# Values estimated by a neural network for possibly hypothetical materials

ML-DFT-HSE06 run on amorphous Si0.67Ta0.21La0.12O1.513N0.355 (remark: a learned potential made the glass) finished: predicted E_g (with band tails) = 3.97 eV
ML-DFT-r2SCAN run on amorphous (SiO2)0.804(Sc2O3)0.117(HfO2)0.078 (remark: a learned potential made the glass) finished: predicted E_g (with band tails) = 4.41 eV
ML-r²SCAN+D3 run on amorphous Ge12Sb12Se76 (remark: a learned potential made the glass) finished: predicted E_g excluding tail states = 1.44 eV
ML-DFT-HSE06 run on amorphous Ge19As19Te12Se50 (remark: a learned potential made the glass) finished: predicted E_g excluding tail states = 2.00 eV
ML-DFT-r2SCAN run on amorphous (Al2O3)0.403(SiO2)0.31(Ta2O5)0.147(TiO2)0.14 (remark: a learned potential made the glass) finished: predicted E_g (with band tails) = 3.34 eV
ML-DFT-r2SCAN run on amorphous As81Y19 oxide (remark: a learned potential made the glass) finished: predicted E_g (with band tails) = 3.45 eV
ML-DFT-HSE06 run on amorphous Mg0.75Y0.25O1.027N0.066 (remark: a learned potential made the glass) finished: predicted E_g (with band tails) = 3.76 eV
ML-DFT-r2SCAN run on amorphous (SiO2)0.877(Al2O3)0.07(TiO2)0.053 (remark: a learned potential made the glass) finished: predicted E_g (with band tails) = 3.62 eV
ML-DFT-HSE06 run on amorphous (GeO2)0.857(Sc2O3)0.143 (remark: a learned potential made the glass) finished: predicted E_g (with band tails) = 4.75 eV
ML-DFT-HSE06 run on amorphous Ge38As20Se42 (remark: a learned potential made the glass) finished: predicted E_g excluding tail states = 1.76 eV
ML-DFT-r2SCAN run on amorphous Si0.92Mg0.08O1.235N0.457 (remark: a learned potential made the glass) finished: predicted E_g (with band tails) = 3.76 eV
ML-DFT-HSE06 run on amorphous Sr0.49Al0.26Si0.25O0.92N0.307 (remark: a learned potential made the glass) finished: predicted E_g (with band tails) = 3.50 eV
ML-DFT-HSE06 run on amorphous Si0.43Al0.4Sr0.17O1.206N0.283 (remark: a learned potential made the glass) finished: predicted E_g (with band tails) = 4.42 eV
ML-DFT-HSE06 run on amorphous (SiO2)0.765(La2O3)0.235 (remark: a learned potential made the glass) finished: predicted E_g (with band tails) = 5.80 eV
ML-DFT-HSE06 run on amorphous Ga4Sb10Se64S22 (remark: a learned potential made the glass) finished: predicted E_g excluding tail states = 1.90 eV
ML-DFT-HSE06 run on amorphous Ga32Si9S59 (remark: a learned potential made the glass) finished: predicted E_g excluding tail states = 3.11 eV
ML-DFT-HSE06 run on amorphous (SiO2)0.63(MgO)0.37 (remark: a learned potential made the glass) finished: predicted E_g (with band tails) = 5.49 eV
ML-DFT-r2SCAN run on amorphous (SiO2)0.707(Al2O3)0.134(Sc2O3)0.085(TiO2)0.073 (remark: a learned potential made the glass) finished: predicted E_g (with band tails) = 3.51 eV
ML-DFT-r2SCAN run on amorphous (SiO2)0.82(La2O3)0.093(SrO)0.087 (remark: a learned potential made the glass) finished: predicted E_g (with band tails) = 4.48 eV
ML-r²SCAN+D3 run on amorphous Si10Sb16Te74 (remark: a learned potential made the glass) finished: predicted E_g excluding tail states = 0.98 eV
ML-DFT-HSE06 run on amorphous Ge19Te56Se25 (remark: a learned potential made the glass) finished: predicted E_g excluding tail states = 1.51 eV
ML-DFT-HSE06 run on amorphous Si39Sb11Te50 (remark: a learned potential made the glass) finished: predicted E_g excluding tail states = 1.62 eV
ML-DFT-HSE06 run on amorphous (SiO2)0.734(La2O3)0.247(Ta2O5)0.019 (remark: a learned potential made the glass) finished: predicted E_g (with band tails) = 5.73 eV
ML-DFT-r2SCAN run on amorphous (SiO2)0.66(TiO2)0.34 (remark: a learned potential made the glass) finished: predicted E_g (with band tails) = 3.44 eV